Within ML-DFT (r2SCAN), amorphous Fe59Co14Cr7B20 (remark: a learned potential made the glass; the modulus is about 15% above a fully relaxed glass's) is found to have a Young's modulus (Y) of 174 GPa. Within ML-r²SCAN+rVV10, amorphous (SiO2)0.594(ZrO2)0.25(GeO2)0.115(Nb2O5)0.042 (remark: a learned potential made the glass) is found to have a Young's modulus (Y) of 66 GPa.